Machine-learning estimates, not calculations

surrogate HSE06 hybrid DFT predicts that interstitial S diffusion in zinc-blende CdTe (q = +1) has a migration barrier of 0.66 eV.
surrogate r2SCAN meta-GGA gives interstitial Pt diffusion in orthorhombic F3Y (q = 0) a migration barrier of 1.16 eV.